Properties predicted by machine learning

With ML-r2SCAN+rVV10 with HSE06 band edges, we obtain for an Al vacancy in monoclinic InAlTe₃ (space group Cc, No. 9) (under the most favorable growth conditions for the defect) (remark: further charges may be stable) a formation energy with Fermi level at valence band top (charge -1) of 1.77 eV.

Calculations on rhombohedral SrAl₅ZnAg₆Ru (space group R-3m, No. 166) with ML-r2SCAN meta-GGA yield a width of hyperbolic range of 0.000 eV.

With ML-r2SCAN+rVV10, we obtain for Sr3P2H4 (space group R-3m) a magnetic moment of 0.000 μB per atom.

Calculations on Sr7CaAl8Ag8Au8 (space group F-43m) with ML-r2SCAN meta-GGA yield a Poisson ratio of 0.346.

With ML-r2SCAN meta-GGA, we obtain for cubic MgAuZn₄ (space group F-43m, No. 216) a mean sound speed of 2.15 km/s.

With ML-r2SCAN meta-GGA, we obtain for Ge3O4 (space group P42/mbc) an estimated gap slope with log volume of -2.50 eV.

With ML-r2SCAN meta-GGA, we obtain for cubic LuNi (space group Pm-3m, No. 221) a volume of 17.5 Å³ per atom.

Calculations on hexagonal BaRh₆Ge₃Sb (space group P-6m2, No. 187) with ML-r2SCAN meta-GGA yield an absorption of a small sphere in water (400 to 700 nm) of 15.1 μm²/μm³.